Estimates from a network trained on simulations for materials that may not exist (not first-principles results)

compound; symmetry; case; method; migration energy barrier [eV]
Ga₄S₇Sr; C2/c; Srᵢ migration, ion charge: 2, path: the easiest; ML-HSE06 on a learned potential's paths; 0.9
CaCuSeTe₂Y; Cmcm; migration of the Cu vacancy, ion charge: 1, path: the easiest; ML-r2SCAN on a learned potential's paths; 0.8
RbKFe4S6; Amm2; Fe migration by the vacancy mechanism, charge: 2, path: the easiest; ML-r2SCAN+rVV10 on a learned potential's paths; 1.0
ErHgIn₂; P4/mmm; migration of the Hg vacancy, path: the easiest; ML-r2SCAN on a learned potential's paths; 1.0
B₂BeC₂; Cc; migration of the Be vacancy, ion charge: 3, path: the easiest; ML-r2SCAN on a learned potential's paths; 1.2
FeTi₆Zn₂; P6̄2m; Tiᵢ migration, path: the easiest; ML-r2SCAN on a learned potential's paths; 0.4
Bi₆Ca₂In₄Mg₁₀Sr₃; I4/mmm; migration of the Mg vacancy, ion charge: 3, path: the easiest; ML-r2SCAN+rVV10 on a learned potential's paths; 0.7
MnSb2Te4; R-3m; Te migration by the vacancy mechanism, charge: -2, path: the easiest; ML-r2SCAN+rVV10 on a learned potential's paths; 1.1